Rough figures, taken from calculations and perturbed at random

Calculations on the (S_C + N_C) complex in diamond (C) with approximate HSE06 (remark: N_C–S_C(-1) has rearranged away from the named sites; N_C–S_C(-2) has rearranged away from the named sites; at or just beyond a band edge in HSE06) yield a charge-state transition level (-2/-1) under the CBM of -0.38 eV. With approximate HSE06, we obtain for the (F_O + Al_Si) complex in zircon (ZrSiO4) a charge-state transition level (0/+1) under the CBM of 6.63 eV. With approximate HSE06, we obtain for the (Hf_Y + Ca_Y) complex in cubic Y2O3 (space group Ia-3) a charge-state transition level (-1/0) under the CBM of -0.06 eV. With approximate HSE06, we obtain for the (C_N + B_Si) complex in beta-Si3N4 a charge-state transition level (-2/-1) under the CBM of 2.9 eV. With approximate HSE06, we obtain for the (F_i + Ga_In) complex in bixbyite In2O3 (space group Ia-3) (remark: Ga_In–F_i(+2) can rearrange into a lower defect; Ga_In–F_i(+1) can rearrange into a lower defect; Ga_In–F_i(+1) is lower with its parts further apart; Ga_In–F_i can rearrange into a lower defect) a charge-state transition level (+1/+2) under the CBM of 2.11 eV. With approximate HSE06, we obtain for the (Vac_Sc + Al_Sc) complex in C-type Sc2O3 (remark: the host may rearrange around Al_Sc–v_Sc(+1)) a charge-state transition level (0/+1) under the CBM of 4.29 eV. With approximate HSE06, we obtain for N on O's site next to a vacancy of Al in rhombohedral LaAlO3 (space group R-3c) a charge-state transition level (-3/+1) under the CBM of 2.5 eV.